Surrogate-model predictions

* carborundum (space group F-43m, #216), vacancy-assisted diffusion of substitutional Mg on C sites, 3C, -1 charge state: ML-predicted HSE06 migration barrier 4.91 eV
* alpha-quartz SiO2 (space group P3221), Cu on Si's site next to interstitial H: ML-estimated HSE06 binding energy of the complex (isolated defects minus complex) for neutral defects 6.35 eV
* h-boron nitride, interstitial Cl atom neighboring a Sn substitutional on B: estimated HSE06 (remark: shallow levels aren't counted) (+2/0) charge transition level above the VBM 1.77 eV
* indium gallium zinc oxide (space group P2/m, #10), O self-interstitial neighboring an Ag substitutional on Ga, ordered mixed crystal: ML-predicted HSE06 (remark: shallow levels aren't counted) (−1/−2) charge transition level above the VBM 1.93 eV